These calculated values have been blurred a little, so none is exact.

When Fe hopping between interstitial positions in yttrium aluminum garnet (Ia-3d, No. 230, garnet, charge state +3, unpaired electrons: 5) is treated with approximate HSE, the migration barrier (in all three dimensions) is about 1.05 eV.
Method: approximate r²SCAN; property: migration barrier (within the (0 0 1) plane); structure: V_N-mediated As_N diffusion in tantalum mononitride (P-6m2, No. 187, WC-type); value: about 4.89 eV.
The migration barrier (along [0 0 1]) that approximate r²SCAN assigns to Cr migration by the interstitial mechanism in SnO2 (P42/mnm, rutile, charge +3, unpaired electrons: 3) (remark: By the program's test, r2SCAN's top is a crossing of two electronic states, and not a smooth saddle) is 1.8 eV.
For the migration barrier (in all three dimensions) for N migration by the interstitial mechanism in Y2O3 (Ia-3, bixbyite, charge -3) (remark: In r2SCAN a form with the displaced host atom further from the guest, or the host further rearranged, lies up to 0.3 eV below the lowest compact form), the approximate HSE value is about 1.8 eV.
Checked the approximate r²SCAN migration barrier (within the (0 0 1) plane) for Be hopping between interstitial positions in molybdenum(IV) sulfide (P63/mmc, No. 194, bulk 2H, charge state +2) and got 0.41 eV.
The predicted migration barrier (in all three dimensions) for Pt hopping between interstitial positions in lithium tantalate (R3c, No. 161, rhombohedral, charge state +2), using approximate HSE, is 1.6 eV.
Question: For Sn hopping between interstitial positions in zirconium orthosilicate (I41/amd, No. 141, zircon-type, charge state 0), what is the migration barrier (along [0 0 1]) in approximate HSE? Answer: about 0.57 eV.
Method: approximate r²SCAN; property: migration barrier (in all three dimensions); structure: F migration by the vacancy mechanism in ZrSiO4 (I41/amd, zircon-type, on O's site, paired with a vacancy of O, charge +3) (remark: The r2SCAN search in 324 sites also met a path whose top is at only about 2.3 eV); value: about 3.56 eV.
If you need the migration barrier (in all three dimensions) for Ru hopping between interstitial positions in boron arsenide (F-43m, No. 216, zinc-blende, charge state 0, unpaired electrons: 2), approximate r²SCAN gives 2.6 eV.
According to approximate HSE, the migration barrier (in all three dimensions) for Ca migration by the interstitial mechanism in Sc2O3 (Ia-3, bixbyite, charge +2) equals 2.5 eV.
In this work, the migration barrier (in all three dimensions) for Hf hopping between interstitial positions in gallium(III) phosphide (F-43m, No. 216, zinc-blende, charge state 0, unpaired electrons: 2) at the approximate HSE level is 1.1 eV.
Q: What is the approximate HSE migration barrier (in all three dimensions) for Mg hopping between interstitial positions in aluminum arsenide (F-43m, No. 216, zinc-blende, charge state +2)? A: 0.8 eV.
The approximate r²SCAN result for the migration barrier (in all three dimensions) of Ge migration by the vacancy mechanism in NiSi2 (Fm-3m, fluorite-type, on Si's site, paired with a vacancy of Si) is 1.49 eV.
